Rough figures, taken from calculations and perturbed at random.

For the solute-vacancy binding energy (positive if they attract) for migration of the Pt_Rh–V_Rh pair in fcc Rh, the approximate DFT-r2SCAN value is about 0.1 eV.
In approximate DFT-r2SCAN, the solute-vacancy binding energy (positive if they attract) associated with Zr migration by the vacancy mechanism in Au (Fm-3m, fcc, on Au's site, paired with a vacancy of Au) is about 0.2 eV.
For migration of the Cr_Ni–V_Ni pair in fcc Ni, the solute-vacancy binding energy (positive if they attract) at the approximate DFT-r2SCAN level of theory is -0.08 eV.
What does approximate DFT-r2SCAN give for the solute-vacancy binding energy (positive if they attract) of migration of the W_Pt–V_Pt pair in fcc Pt? about 0.1 eV.
Checked the approximate DFT-r2SCAN solute-vacancy binding energy (positive if they attract) for migration of the Ti_Cu–V_Cu pair in fcc Cu and got about 0.00 eV.
Approximate DFT-r2SCAN solute-vacancy binding energy (positive if they attract) for Ga migration by the vacancy mechanism in W (Im-3m, bcc, on W's site, paired with a vacancy of W): about 0.48 eV.
We consider migration of the W_Ag–V_Ag pair in fcc Ag (remark: The lowest form has the vacancy as far from the guest as the definition allows, so they may repel, and be kept together only by the definition), for which the approximate DFT-r2SCAN solute-vacancy binding energy (positive if they attract) is 0.03 eV.
Method: approximate DFT-r2SCAN; property: solute-vacancy binding energy (positive if they attract); structure: migration of the Ag_Nb–V_Nb pair in bcc Nb; value: 0.27 eV.
The approximate DFT-r2SCAN solute-vacancy binding energy (positive if they attract) for Zn migration by the vacancy mechanism in Nb (Im-3m, bcc, on Nb's site, paired with a vacancy of Nb) is about 0.4 eV.
Going by approximate DFT-r2SCAN, the solute-vacancy binding energy (positive if they attract) for Ru migration by the vacancy mechanism in Ni (Fm-3m, fcc, on Ni's site, paired with a vacancy of Ni) should be about 0.1 eV.
For migration of the Ni_Mo–V_Mo pair in bcc Mo, approximate DFT-r2SCAN gives the solute-vacancy binding energy (positive if they attract) as 0.20 eV.
